cubic FeRh (110)/hexagonal Y$_5$Si$_3$ (0001) interface | ML-r2SCAN+rVV10 (remark: this method failed a lab check) | interfacial work of separation: 3.16 J/m²